Estimated by a model fitted to DFT

Q: What does ML-estimated r2SCAN+rVV10 give for a tetragonal CoPt (001)/L21 Co<sub>2</sub>MnAl (100) stack?
A: The separation work is 5.05 J m-2.

Task: estimate the ML-estimated r2SCAN+rVV10 result for a B2 HoMg (100)/tetragonal ZnP<sub>2</sub> (001) stack (remark: this method failed a lab check: work of separation).
Answer: separation work 2.19 J m-2